Surrogate-model predictions

orthorhombic Sb2S3(100) covered by orthorhombic Ir3Si4(100)
functional: estimated r2SCAN+rVV10
remark: this method failed a lab check: work of separation
work of separation: 1.3 J/m²

P63/mmc Ru2B3(10-11) on Fm-3m Ag(111)
functional: estimated r2SCAN+rVV10
work of separation: 2.7 J/m²

half-Heusler VFeSb(100) covered by orthorhombic FeAl3Si2(001)
functional: estimated r2SCAN+rVV10
remark: this method failed a lab check: work of separation
work of separation: 3.4 J/m²

cubic InAs(110) covered by marcasite-type CuSe2(101)
functional: estimated r2SCAN+rVV10
remark: this method failed a lab check: work of separation
work of separation: 0.7 J/m²

cubic TiW(110) [bcc (110)] covered by FeB-type ZrGe(110)
functional: estimated r2SCAN+rVV10
work of separation: 3.3 J/m²

hexagonal SrAg5(11-21) covered by trigonal PtSe2(0001)
functional: estimated r2SCAN+rVV10
work of separation: 1 J/m²

CsCl-type TmTl(111) covered by cubic MgAu(111)
functional: estimated r2SCAN+rVV10
work of separation: 2.2 J/m²

Chevrel-phase Mo3Te4(01-12) covered by cubic ScB12(110)
functional: estimated r2SCAN+rVV10
work of separation: 1.4 J/m²

fcc Rh(111) covered by C15 ScNi2(111)
functional: estimated r2SCAN+rVV10
work of separation: 4.8 J/m²

tetragonal BiOF(001) covered by palmierite-type Sr3V2O8(01-12)
functional: estimated r2SCAN+rVV10
work of separation: 0.6 J/m²

orthorhombic AlO2H(100) covered by cubic Si(100)
functional: estimated r2SCAN+rVV10
work of separation: 0.7 J/m²

tetragonal CuBSe2(110) covered by CrB-type NiB(010)
functional: estimated r2SCAN+rVV10
remark: this method failed a lab check: work of separation
work of separation: 0.8 J/m²

rhombohedral Bi2Se3(0001) covered by hexagonal CdS(0001)B
functional: estimated r2SCAN+rVV10
work of separation: 0.3 J/m²

hexagonal SrCuAs(11-20) covered by orthorhombic Hf3AlN(001)
functional: estimated r2SCAN+rVV10
remark: this method failed a lab check: work of separation
work of separation: 1.9 J/m²

orthorhombic AlInN2(110) [wurtzite (10-10)] covered by tetragonal BaO2(110)
functional: estimated r2SCAN+rVV10
work of separation: 1 J/m²

Cu3Au(111) on N-ended Ta2N(11−21) (ε-Fe2N structure)
functional: estimated r2SCAN+rVV10
remark: this method has passed no lab check, and failed one on pairs that react
work of separation: 2 J/m²

hexagonal LaCu2(10-11) covered by cubic Co2MnSi(211)
functional: estimated r2SCAN+rVV10
work of separation: 3.1 J/m²

tetragonal AgGaS2(101) covered by cubic Co2MnGa(110)
functional: estimated r2SCAN+rVV10
remark: this method failed a lab check: work of separation
work of separation: 1.7 J/m²

c-BN(110) covered by trigonal Ti2O(0001)
functional: estimated r2SCAN+rVV10
remark: this method failed a lab check: work of separation
work of separation: 3.9 J/m²

P63/m Ti3Se4(10-10) on Fd-3m MgRh2O4(110)
functional: estimated r2SCAN+rVV10
remark: this method failed a lab check: work of separation
work of separation: 2.9 J/m²

P63mc MgTe(11-20) on Fm-3m K2Pt(110)
functional: estimated r2SCAN+rVV10
work of separation: 0.6 J/m²

zinc-blende AlSb(110) covered by orthorhombic ScSi(111)
functional: estimated r2SCAN+rVV10
remark: this method failed a lab check: work of separation
work of separation: 1.2 J/m²

α-Ti3SiC2(0001) covered by tetragonal MnAl(001)
functional: estimated r2SCAN+rVV10
work of separation: 4.4 J/m²

rock-salt NaI(110) covered by hexagonal Be(0001)
functional: estimated r2SCAN+rVV10
remark: this method failed a lab check: work of separation
work of separation: 0.3 J/m²